According to ML-r2SCAN+rVV10 with HSE06 band edges, BaO(100) (Fm3̄m) grown on PbS(111) (Fm3̄m) has a ΔE_v (BaO relative to PbS) of -1.38 eV.
According to ML-r2SCAN+rVV10 with HSE06 band edges, NaF(100) (Fm3̄m) grown on Ca₃SiO(100) (Pnma) has a ΔE_v (NaF relative to Ca₃SiO) of -7.20 eV.
At the ML-r2SCAN+rVV10 with HSE06 band edges level, BaCO₃(001) (Pnma) grown on Cs₂ZrCl₆(111) (Fm3̄m), lattice match 2 shows a ΔE_v (BaCO₃ relative to Cs₂ZrCl₆) of 2.14 eV.
At the ML-r2SCAN+rVV10 with HSE06 band edges level, SnS₂(0001) (P3̄m1) grown on AlInP₂(112) (P4̄m2) [zincblende (110)] shows a ΔE_v (SnS₂ relative to AlInP₂) of -1.24 eV.
At the ML-r2SCAN+rVV10 with HSE06 band edges level, Pbam Pb3O4(110) on R-3m RbPrSe2(0001) (remark: 4f levels left out) shows a ΔE_v (Pb₃O₄ relative to RbPrSe₂) of -1.04 eV.
At the ML-r2SCAN+rVV10 with HSE06 band edges level, KF(100) (Fm3̄m) grown on TlS(101) (Immm), lattice match 3 shows a ΔE_v (KF relative to TlS) of -3.93 eV.
According to ML-r2SCAN+rVV10 with HSE06 band edges, BeSiN₂(100) (Pna2₁) grown on CuInSe₂(103) (I4̄2d) has a ΔE_v (BeSiN₂ relative to CuInSe₂) of -2.02 eV.
According to ML-r2SCAN+rVV10 with HSE06 band edges, F-43m TiPtSn(110) on Pnma SrCaSn(100) has a ΔE_v (TiPtSn relative to SrCaSn) of -0.09 eV.
At the ML-r2SCAN+rVV10 with HSE06 band edges level, NaLuS₂(101̄4) (R3̄m) grown on AlF₃(112̄0) (R3̄c) shows a ΔE_v (NaLuS₂ relative to AlF₃) of 6.22 eV.
According to ML-r2SCAN+rVV10 with HSE06 band edges, Xe(110) (Fm3̄m) grown on Cu₂ZnSiS₄(010) (Pmn2₁) has a ΔE_v (Xe relative to Cu₂ZnSiS₄) of -2.31 eV.
At the ML-r2SCAN+rVV10 with HSE06 band edges level, LaSeF(101̄0) (P6₃/mmc) grown on BaO(100) (Fm3̄m) shows a ΔE_v (LaSeF relative to BaO) of -0.24 eV.
According to ML-r2SCAN+rVV10 with HSE06 band edges, Pnma SrZrO3(010) on P4mm PbTiO3(100) has a ΔE_v (SrZrO₃ relative to PbTiO₃) of -1.18 eV.
According to ML-r2SCAN+rVV10 with HSE06 band edges, SnSb₂Te₄(0001) (R3̄m) grown on CuNbO₃(021) (C2/m) has a ΔE_v (SnSb₂Te₄ relative to CuNbO₃) of 1.39 eV.
At the ML-r2SCAN+rVV10 with HSE06 band edges level, RbSmS₂(101̄1) (R3̄m) grown on Cu₃TaSe₄(110) (P4̄3m) (remark: 4f levels left out) shows a ΔE_v (RbSmS₂ relative to Cu₃TaSe₄) of -0.74 eV.
At the ML-r2SCAN+rVV10 with HSE06 band edges level, CaWO₄(001) (I4₁/a) grown on LaAlO₃(011̄2) (R3̄c) shows a ΔE_v (CaWO₄ relative to LaAlO₃) of -2.23 eV.
At the ML-r2SCAN+rVV10 with HSE06 band edges level, AgCu₂PS₄(110) (Pmn2₁) grown on FeS₂(100) (Pa3̄) shows a ΔE_v (AgCu₂PS₄ relative to FeS₂) of 0.56 eV.
At the ML-r2SCAN+rVV10 with HSE06 band edges level, SrCl₂(110) (Fm3̄m) grown on HfO₂(100) (Pca2₁) shows a ΔE_v (SrCl₂ relative to HfO₂) of 0.28 eV.
At the ML-r2SCAN+rVV10 with HSE06 band edges level, V₂Se₉(110) (C2/c) grown on 6H SiC(0001)A, lattice match 2 shows a ΔE_v (V₂Se₉ relative to SiC) of 1.11 eV.
According to ML-r2SCAN+rVV10 with HSE06 band edges, Ba₄Sb₂O(101) (I4/mmm) grown on BiOCl(001) (P4/nmm) has a ΔE_v (Ba₄Sb₂O relative to BiOCl) of 3.73 eV.
At the ML-r2SCAN+rVV10 with HSE06 band edges level, ZnF₂(100) (P4₂/mnm) grown on Al₂O₃(011̄2) (R3̄c), lattice match 3 shows a ΔE_v (ZnF₂ relative to Al₂O₃) of -1.02 eV.
According to ML-r2SCAN+rVV10 with HSE06 band edges, WSe₂(0001) (P6₃/mmc) grown on InGaSb₂(112) (P4̄m2) [zincblende (110)] has a ΔE_v (WSe₂ relative to InGaSb₂) of -0.62 eV.
According to ML-r2SCAN+rVV10 with HSE06 band edges, Sb₂S₃(100) (Pnma) grown on SiO₂(001) (P4₃2₁2) has a ΔE_v (Sb₂S₃ relative to SiO₂) of 3.19 eV.
At the ML-r2SCAN+rVV10 with HSE06 band edges level, P4/nmm LaOCl(001) on Imm2 SrSi6N8(100) shows a ΔE_v (LaOCl relative to SrSi₆N₈) of -1.08 eV.
According to ML-r2SCAN+rVV10 with HSE06 band edges, AlGa₃N₄(010) (Cm) [wurtzite (11-20)] grown on AlSb(100) (F4̄3m) has a ΔE_v (AlGa₃N₄ relative to AlSb) of -1.95 eV.